Surrogate-model predictions

Crystal & Theory & Remark & Work of separation [J/m²] \\
\hline
cubic GaP(111)B/cubic AlAs(111)A & ML-r²SCAN+rVV10 & - & 2.71 \\
I4/mcm Mo5Si3(110) on Fm-3m SnTe(100) & ML-r²SCAN+rVV10 & this method failed a lab check: work of separation & 2.15 \\
orthorhombic PdSi(101)/tetragonal Hf$_{2}$Si(101) & ML-r²SCAN+rVV10 & - & 3.21 \\
α-Ga(111)/hexagonal YCu$_{5}$(11$\bar{2}$1) & ML-r²SCAN+rVV10 & - & 2.68 \\
cubic Mo$_{3}$Ge(100)/tetragonal YB$_{4}$(001) & ML-r²SCAN+rVV10 & - & 4.47 \\
rhombohedral IrF$_{3}$(01$\bar{1}$2)/tetragonal BaMoO$_{4}$(101) & ML-r²SCAN+rVV10 & - & 0.48 \\
Im-3m Nb(110) on Fm-3m Ag(111) & ML-r²SCAN+rVV10 & - & 2.9 \\
monoclinic ZrTe$_{3}$(10$\bar{1}$)/L10 MnPt(110) & ML-r²SCAN+rVV10 & - & 1.73 \\
Pm-3m VRh3(100) on Pnma MoO3(100) & ML-r²SCAN+rVV10 & this method failed a lab check: work of separation & 2.33 \\
monoclinic HfSe$_{3}$(001)/orthorhombic Sc$_{2}$S$_{3}$(001) & ML-r²SCAN+rVV10 & - & 0.48 \\
rhombohedral La$_{2}$GeI$_{2}$(0001)/cubic InAs(111)A & ML-r²SCAN+rVV10 & - & 0.22 \\
B2 TbMg(111)/orthorhombic ScSi(010) & ML-r²SCAN+rVV10 & - & 1.84 \\
tetragonal Hf$_{3}$Si$_{2}$(110)/M'-GdTaO$_{4}$(010) & ML-r²SCAN+rVV10 & this method failed a lab check: work of separation & 2.18 \\
hexagonal WC(11$\bar{2}$0)/tetragonal Ta$_{2}$Ni(101) & ML-r²SCAN+rVV10 & - & 5.36 \\
hexagonal WS$_{2}$(0001)/hexagonal SrAgP(10$\bar{1}$0) & ML-r²SCAN+rVV10 & - & 0.4 \\
Pm-3m ZrRh3(100) on Pm-3m Ni3Si(100) & ML-r²SCAN+rVV10 & - & 4.87 \\
hexagonal Ru(10$\bar{1}$0)/orthorhombic GeF$_{2}$(011) & ML-r²SCAN+rVV10 & this method failed a lab check: work of separation & 1.42 \\
cubic ZnSe(111)A/SnSe(100) [Pnma] & ML-r²SCAN+rVV10 & - & 0.37 \\
Pm-3m TiIr3(100) on Pnma NiGe(001) & ML-r²SCAN+rVV10 & - & 4.02 \\
R-3m NaInS2(10-14) on P-3m1 Nd2O2Se(01-11) & ML-r²SCAN+rVV10 & - & 0.88 \\
orthorhombic SiS$_{2}$(110)/β-NaN$_{3}$(01$\bar{1}$2) & ML-r²SCAN+rVV10 & - & 0.21 \\
P4/mmm SrNb4O6(001) on P63/m Si3N4(10-10) & ML-r²SCAN+rVV10 & this method failed a lab check: work of separation & 2.23 \\
La-terminated X1 oxyorthosilicate-type La$_{2}$SiO$_{5}$(010)/Re(0001) interface & ML-r²SCAN+rVV10 & this method failed a lab check: a work of adhesion's change between two substrates & 1.19 \\
Imma Zn2SnO4(001) [spinel (100)] on Fm-3m LiF(100) & ML-r²SCAN+rVV10 & - & 0.67 \\
cubic ScPt$_{3}$(110)/cubic Si(110) & ML-r²SCAN+rVV10 & this method failed a lab check: work of separation & 4.25 \\
cubic LaPt$_{2}$(110)/hexagonal ZrB$_{2}$(10$\bar{1}$1) & ML-r²SCAN+rVV10 & - & 3.09 \\
fcc Au(111)/orthorhombic TiSi(210) & ML-r²SCAN+rVV10 & - & 2.25 \\
AlB2-type YSi$_{2}$(11$\bar{2}$0)/trigonal CaI$_{2}$(0001) & ML-r²SCAN+rVV10 & this method failed a lab check: work of separation & 0.27 \\
hexagonal Dy(10$\bar{1}$0)/cubic Nb$_{3}$Sn(100) & ML-r²SCAN+rVV10 & - & 2.9 \\
tetragonal SrWO$_{4}$(001)/tetragonal KN$_{3}$(001) & ML-r²SCAN+rVV10 & - & 0.51 \\
orthorhombic Ta$_{3}$N$_{5}$(110)/orthorhombic Bi$_{2}$TeO$_{6}$(010) & ML-r²SCAN+rVV10 & - & 1.72 \\
B2 HoRh(110)/spinel ZnAl$_{2}$S$_{4}$(110) & ML-r²SCAN+rVV10 & this method failed a lab check: work of separation & 1.93 \\